Learned estimates of DFT results for materials that may not exist (not first-principles results)

Pnma Sr3GeO(010) on Ibam SiS2(010)
functional: ML-r2SCAN+rVV10 with HSE06 band edges
VBM of Sr3GeO relative to SiS2: 3.52 eV

cubic NaCl(100)/tetragonal SnO2(100) heterostructure
functional: ML-r2SCAN+rVV10 with HSE06 band edges
VBM of NaCl relative to SnO2: 0.50 eV

R-3c InF3(01-12) on P-3m1 CaMg2As2(0001)
functional: ML-r2SCAN+rVV10 with HSE06 band edges
VBM of InF3 relative to CaMg2As2: -5.93 eV

hexagonal MoTe2(0001)/Y4Te3O12(001) (P-1) heterostructure
functional: ML-r2SCAN+rVV10 with HSE06 band edges
VBM of MoTe2 relative to Y4Te3O12: 1.01 eV

orthorhombic Sb2Se3(100)/cubic GaP(110) heterostructure
functional: ML-r2SCAN+rVV10 with HSE06 band edges
VBM of Sb2Se3 relative to GaP: -0.41 eV

orthorhombic GeF2(101)/cubic AlAs(110) heterostructure
functional: ML-r2SCAN+rVV10 with HSE06 band edges
VBM of GeF2 relative to AlAs: -2.23 eV

cubic NaBr(100)/orthorhombic Ag2GeS3(010) heterostructure
functional: ML-r2SCAN+rVV10 with HSE06 band edges
VBM of NaBr relative to Ag2GeS3: -1.62 eV

rhombohedral MgTiO3(0001)/monoclinic BiVO4(11-1) heterostructure
functional: ML-r2SCAN+rVV10 with HSE06 band edges
VBM of MgTiO3 relative to BiVO4: -0.87 eV

I4mm Pb2ZrTiO6(110) [perovskite (100)] on Fm-3m GeTe(100)
functional: ML-r2SCAN+rVV10 with HSE06 band edges
VBM of Pb2ZrTiO6 relative to GeTe: -2.52 eV

hexagonal ScAl3C3(0001)/TiO2(112) (I41/amd) heterostructure
functional: ML-r2SCAN+rVV10 with HSE06 band edges
VBM of ScAl3C3 relative to TiO2: 3.52 eV

tetragonal Ba4As2O(001)/cubic LaP(100) heterostructure, lattice match 2
functional: ML-r2SCAN+rVV10 with HSE06 band edges
VBM of Ba4As2O relative to LaP: -0.20 eV

R-3 CaMgC2O6(10-14) on F-43m BN(110)
functional: ML-r2SCAN+rVV10 with HSE06 band edges
VBM of CaMgC2O6 relative to BN: -1.72 eV

orthorhombic Sr2Ge(100)/tetragonal Cu2ZnGeS4(103) heterostructure
functional: ML-r2SCAN+rVV10 with HSE06 band edges
VBM of Sr2Ge relative to Cu2ZnGeS4: 0.64 eV

PbFCl-type BaHCl(001)/chalcopyrite MgGeP2(110) heterostructure
functional: ML-r2SCAN+rVV10 with HSE06 band edges
VBM of BaHCl relative to MgGeP2: -1.35 eV

monoclinic Nb2O5(100)/trigonal Ge2As2Te5(0001) heterostructure
functional: ML-r2SCAN+rVV10 with HSE06 band edges
VBM of Nb2O5 relative to Ge2As2Te5: -3.64 eV

tetragonal AlInAs2(001) [zincblende (100)]/cubic Cu3TaSe4(100) heterostructure
functional: ML-r2SCAN+rVV10 with HSE06 band edges
VBM of AlInAs2 relative to Cu3TaSe4: 1.17 eV